ML estimates for possibly hypothetical materials:

Te3SeO8(001) [P-1] with a ZnSiN2(120) [Pna21] overlayer was studied in ML-r²SCAN+rVV10 with HSE06 band edges, where its valence offset (film less substrate) equals 0.5 eV.
The (1 0 2) face of Zn5TeS4 (I-4) was studied in ML-r²SCAN, where its ionization potential equals 6.1 eV.
Within ML-r²SCAN, Ga6PtMn2 (P63/mmc) is found to have a plasma frequency of 3.8 eV.
Within ML-r²SCAN, Cu/Ge(110) is found to have an interface energy of 1.0 J/m².
Within ML-r²SCAN, the a-SiO2/a-HfO2 interface with Sc–B oxide interlayer (cation ratio 75:25) (remark: a learned potential made the glass; this method failed a lab check; the HfO2 is largely crystalline) is found to have a threshold shift of -0.13 V.
Within ML-HSE06+SOC, the interface of In0.25Ga0.75As0.5625P0.4375 with In0.75Ga0.25As0.4375P0.5625 (substrate: GaAs(110)) (remark: this method failed a lab check) is found to have an electron barrier from the first layer into the second of -0.2 eV.
Within ML-r²SCAN+rVV10, ScS(100) [Fm-3m] grown on Co2MnSi(111) [Fm-3m], coincidence cell 3 (remark: this method failed a lab check) is found to have a work of separation of 2.6 J/m².
YIr2/InP(001) was studied in ML-r²SCAN, where its interface energy equals 0.1 J/m².